Estimated by a model fitted to DFT

formula	space group	system	method	migration barrier [eV]
GaP	F-43m	+1 state of interstitially diffusing Au, zinc-blende	ML-predicted r2SCAN	0.51